Surrogate-model predictions

SiC [P63mc], Mg migration by the vacancy mechanism, 4H, on C's site, paired with a vacancy of C, charge -4 by surrogate DFT-r2SCAN -> migration barrier 4.01 eV